These calculated values have been blurred a little, so none is exact

4H-SiC [P63mc], vanadium (V, which isn't a vacancy) on Si's site next to a vacancy of C | approximate HSE06 | E(−1/0) - E_VBM: 1.41 eV
alpha-Al2O3 [R-3c], C on Al's site next to Mg on Al's site | approximate HSE06 (remark: C_Al–Mg_Al(-4) has rearranged away from the named sites; the host may rearrange around C_Al–Mg_Al(-4); C_Al–Mg_Al(-4) may not be converged; C_Al–Mg_Al(-5) has rearranged away from the named sites; the host may rearrange around C_Al–Mg_Al(-5); some electrons of C_Al–Mg_Al(-5) may be the host's own; C_Al–Mg_Al(-5) may not be converged) | E(−5/−4) - E_VBM: 7.13 eV
diamond (carbon), N(C)-V(C) complex | approximate HSE06 | E(−1/0) - E_VBM: 2.55 eV
wurtzite GaN [P63mc], C on Ga's site next to F on N's site | approximate HSE06 | E(0/+2) - E_VBM: 3.17 eV
disilicon dinitride oxide [#36], V(O)-V(O) complex | approximate HSE06 (remark: v_O–v_O(+4) may not be converged) | E(+2/+4) - E_VBM: -0.08 eV
monoclinic ZrO2 [P21/c], La on Zr's site next to Si on Zr's site | approximate HSE06 | E(−1/0) - E_VBM: 0.9 eV
monoclinic hafnium oxide, S(O)-O(i) complex | approximate HSE06 (remark: S_O–O_i(+6) has rearranged away from the named sites; S_O–O_i(+6) may not be converged; S_O–O_i(+4) has rearranged away from the named sites) | E(+4/+6) - E_VBM: 0.87 eV